- ScPb2 (P6_222): ML-HSE06 estimated band gap 0.00 eV